Estimated by a model fitted to DFT

Crystal; Theory; Work of separation [J/m²]
Fm-3m Al(100) on R-3c LaCuO3(01-12); ML-predicted r2SCAN+rVV10; 7.21
Fm-3m Na2O(110) on Amm2 BaTiO3(100); ML-predicted r2SCAN+rVV10; 1.66